Estimated by a model fitted to DFT

compound; method; remark; work of separation [J/m²]
Im-3m W(111) on R-3m RbTmS2(10-14); estimated r2SCAN+rVV10; this method failed a lab check: work of separation; 1.74
P6̄m2 ZrTe (101̄0)/I4/mcm W₂B (001) interface; estimated r2SCAN+rVV10; -; 2.61